Q: What does ML-r²SCAN give for CoN2 (Pa-3, #205)?
A: The ωp is 3.32 eV.

Q: What does ML-r²SCAN give for Ti6NiCu2 (P-62m, #189)?
A: The ωp is 2.39 eV.

Q: What does ML-r²SCAN give for TmNiGa4 (Cmcm)?
A: The ωp is 4.81 eV.

Q: What does ML-r²SCAN give for BaMnCuN2 (I-4m2)?
A: The ωp is 2.37 eV.

Task: estimate the ML-r²SCAN result for TiCa2PdPt6B2 (R-3m).
Answer: ωp 2.79 eV

Q: What does ML-r²SCAN give for Mg4ZrTa3N8 (R-3m, #166)?
A: The ωp is 4.81 eV.

Q: What does ML-r²SCAN give for Al4Si (I4/m, #87)?
A: The ωp is 9.91 eV.

Q: What does ML-r²SCAN give for Rb2PaIr3O12 (R-3m, #166)?
A: The ωp is 1.48 eV.